These calculated values have been blurred a little, so none is exact

approximate HSE06 hybrid DFT predicts that S on O's site next to a vacancy of O in α-quartz SiO2 (P3221) (remark: S_O–v_O(-2) has rearranged away from the named sites; the host may rearrange around S_O–v_O(-2)) has a binding energy of the complex (positive means attraction) for (S_O–V_O)^2- from S_O^0 + V_O^1- + e⁻ of 0.94 eV.
approximate HSE06 hybrid DFT predicts that Mg on Zr's site next to Ta on Zr's site in monoclinic ZrO2 (P21/c) has a binding energy of the complex (positive means attraction) for (Mg_Zr–Ta_Zr)^2- from Mg_Zr^2- + Ta_Zr^0 of 0.43 eV.
approximate HSE06 hybrid DFT predicts that a vacancy–Cl defect pair (V_O–Cl_O) in ZnO has a (3+/1+) level relative to the valence band maximum of 1.42 eV.
approximate HSE06 hybrid DFT predicts that interstitial H next to interstitial H in theta-Al2O3 (C2/m) has a (0/2-) level relative to the valence band maximum of 5.51 eV.
approximate HSE06 hybrid DFT predicts that a N–Al defect pair (N_O–Al_In) in bixbyite In2O3 (Ia-3) has a binding energy of the complex (positive means attraction) for neutral defects of 0.23 eV.
approximate HSE06 hybrid DFT gives a H–Cl defect pair (H_i–Cl_Te) in CdTe a binding energy of the complex (positive means attraction) for neutral defects of 1.65 eV.
approximate HSE06 hybrid DFT predicts that Y on Hf's site next to a vacancy of O in HfO2 (Pca21) has a (1-/3-) level's depth below the conduction band minimum of 0.14 eV.
approximate HSE06 hybrid DFT predicts that N on O's site next to Zr on Sc's site in cubic Sc2O3 (Ia-3) (remark: N_O–Zr_Sc(+5) has rearranged away from the named sites; N_O–Zr_Sc(+5) may not be converged) has a binding energy of the complex (positive means attraction) for (N_O–Zr_Sc)^5+ from N_O^4+ + Zr_Sc^1+ of -1.44 eV.
approximate HSE06 hybrid DFT gives a Si–Ca defect pair (Si_Al–Ca_Al) in AlN (remark: at or just beyond a band edge in HSE06) a (0/2-) level relative to the valence band maximum of 5.99 eV.
approximate HSE06 hybrid DFT gives F on O's site next to F on O's site in wurtzite BeO (P63mc) a binding energy of the complex (positive means attraction) for (F_O–F_O)^2- from F_O^1- + F_O^1- of 0.09 eV.
approximate r2SCAN meta-GGA gives Al migration by the interstitial mechanism in GaP (F-43m) (zinc-blende, charge +1) a migration barrier in all three dimensions of 1.27 eV.
approximate r2SCAN meta-GGA gives O-vacancy-assisted migration of O-site Cl in α-quartz GeO2 (P3121) (1+ charge state) a migration barrier along [0 0 1] of 3.79 eV.